Surrogate-model predictions

Task: estimate the surrogate r²SCAN+rVV10 result for hexagonal NiSb(101̄1) on top of hexagonal Pd₂Si(0001).
Answer: work of separation W_sep 2.65 J/m^2

Task: estimate the surrogate r²SCAN+rVV10 result for P63/mmc Sr(10-10) on I4/mmm Ba2ZrS4(001) (remark: this method failed a lab check: work of separation).
Answer: work of separation W_sep 0.81 J/m^2